Estimates, from a fitted model

For each compound: ML-estimated band gap [electron volts]; ML-estimated volume per atom [Å^3]; ML-estimated enthalpy of formation ΔH_f [eV/atom]; ML-estimated high-frequency dielectric constant
RbNbS7Se2 1.8 25.4 -0.64 5.6
Ta2Pd3O8 1.9 12.13 -1.91 6.0
KB3As2Se10 2.1 24.8 -0.34 6.1
Tb(YO2)3 5.2 15.01 -3.92 3.6
SnP2 0.9 20.5 -0.13 14
CoGa2Se4 1.9 23.3 -0.65 7.1
CaAs4.4Fe0.6 0.51 20.5 -0.48 16
HoSb2Se4Cl 1.1 26.4 -0.94 11
Rb3FeSe3 1.5 34.0 -1.12 4.1
Ba3Cd2AsSe8 1.9 29.6 -1.26 6.0
Ga0.47Al0.53TaO4 4.8 10.79 -3.02 4.2
Mg0.12Hg0.88Se 0.60 27.7 -0.36 10
Cs2NaErI6 3.9 44.4 -1.71 3.5
In4Tl2Te7 1.0 33.5 -0.40 10
Nb2Cu2.99S0.01O8 2.5 12.24 -1.90 4.8
K3MoClO4 4.6 20.6 -2.20 2.6
Ba3Al2As4O16 (P21/c) 4.9 14.57 -2.49 2.9
Co0.15Ni0.85S2 0.46 15.42 -0.43 11
RbNbS2O7 3.8 15.68 -1.98 3.2
Ti0.99Ba0.01O2 3.2 10.84 -3.27 6.1
Mg3NiO4 4.4 9.29 -2.63 3.4
Tl4PbTe1.8Sb1.2 0.09 31.2 -0.23 24
Sn2SbS1.76Se0.24I3 1.6 33.1 -0.40 9
KCu2NbTe4 1.3 30.1 -0.51 7.3